Formula  Symmetry  System  Theory  Remark  Result
ScCrN$_2$  R$\bar{3}$m, #166  antisite N on the Sc sublattice (NSc), under the most favorable growth conditions for the defect  ML-r2SCAN with HSE06 band edges  further charges may be stable  formation energy with the Fermi level at midgap 7.44 eV
Rb4Sr2Zr3O10  Pbca  N on O's site, in the growth that favours it most  ML-r2SCAN with HSE06 band edges  further charges may be stable  formation energy with the Fermi level at midgap 1.71 eV
Zn$_3$In$_2$Se$_6$  R3, #146  interstitial Li ($\mathrm{Li_{i}}$), under the most favorable growth conditions for the defect  ML-r2SCAN+rVV10 with HSE06 band edges  further charges may be stable  formation energy with the Fermi level at midgap -0.03 eV
Ag2GeTe2Se  Cmc21  Te vacancy, in the growth that favours it most  ML-r2SCAN+rVV10 with HSE06 band edges  further charges may be stable  formation energy with the Fermi level at midgap 0.95 eV
Ge$_3$F$_8$  P2$_1$/c, #14  interstitial Ga ($\mathrm{Ga_{i}}$), under the most favorable growth conditions for the defect  ML-r2SCAN+rVV10 with HSE06 band edges  further charges may be stable  formation energy with the Fermi level at midgap 2.07 eV
Na$_2$Al$_6$Ag$_4$Te$_9$S$_3$  C2, #5  interstitial C ($\mathrm{C_{i}}$)  an ML model of the study of a defect (r2SCAN, against HSE06's band edges)  further charges may be stable  mid-gap defect formation energy in the most favourable chemical-potential limit 3.78 eV
Cd3BeTe4  P-43m  Pr on Cd's site, in the growth that favours it most  ML-r2SCAN+rVV10 with HSE06 band edges  further charges may be stable  formation energy with the Fermi level at midgap 1.67 eV
RbErZnSe3  Cmcm  Fe on Er's site  an ML model of the study of a defect (r2SCAN+rVV10, against HSE06's band edges)  further charges may be stable  mid-gap defect formation energy in the most favourable chemical-potential limit 0.69 eV